Output of a DFT surrogate for possibly hypothetical materials (not first-principles results).

ML-r2SCAN+rVV10 run on cubic lithium selenide in No. 225, (331) face, from the bulk band edges finished: ionization energy = 5.30 eV
ML-HSE06 run on monoclinic calcium pyroniobate, (001) face, from the bulk band edges finished: ionization energy = 7.54 eV
ML-r2SCAN run on Sr3Sc(AcO3)3 in R-3 finished: εs = 20.7
ML-r2SCAN run on orthorhombic Ni3Bi2Sb in No. 63 finished: room-temperature resistivity = 14.6 uOhm cm
ML-r2SCAN+rVV10 with HSE06 band edges run on TiN(001) on HfO2(111) (baddeleyite structure) finished: electron injection barrier = 1.05 eV
ML-r2SCAN run on amorphous Si51Y34Ta15 oxynitride with 27% N (remark: a learned potential made the glass) finished: estimated E_gap (incl. tail states) = 3.09 eV
ML-HSE06 run on a-(SiO2)0.726(Ta2O5)0.117(MgO)0.156 (remark: a learned potential made the glass) finished: estimated E_gap (incl. tail states) = 5.02 eV
ML-r2SCAN run on amorphous Zn63Sn22Hf12S3 oxide (remark: a learned potential made the glass) finished: static k value = 14.7
ML-r2SCAN run on RhSi on InGaP2(001) finished: specific interface energy γi = 1.19 J/m2
an ML model of the study of adsorption in HSE06+D4 (starting from r2SCAN's structures) run on monoclinic Al8Ge2Ir2RhW3 in No. 8, (010) face finished: ΔE_ads of O (HSE06-D4) = -1.51 eV
ML-r2SCAN+rVV10 run on Pd(111) on B-ended Ta2B(001) (CuAl2 structure) (remark: this method failed a lab check) finished: W_sep = 4.74 J/m2
an ML model of a dielectric-dependent hybrid + SOC run on NaTaO3/K0.5Ag0.5Ta0.5Nb0.5O3 on LaAl0.25Sc0.75O3(001) (remark: this method failed a lab check) finished: VBM of NaTaO3 relative to K0.5Ag0.5Ta0.5Nb0.5O3 = -0.42 eV
ML-r2SCAN run on orthorhombic WNiPd in No. 59, (100) face finished: E_vac − EF = 5.03 eV
ML-r2SCAN run on Na2Zn(NO4)(OH) in P21/c, (010) surface finished: ionization energy = 5.40 eV
ML-r2SCAN run on tetragonal CH3LaO7S in No. 78, temperature: 300 finished: isotope-pure κph at T = 300 K, averaged over directions (BTE, r2SCAN) = 1.24 W/(m·K)
ML-r2SCAN run on amorphous SiO2/HfO2 stack with an oxide layer whose cations are 75% sodium and 25% scandium (remark: a learned potential made the glass; this method failed a lab check; the HfO2 is largely crystalline) finished: Vth shift = -1.308 V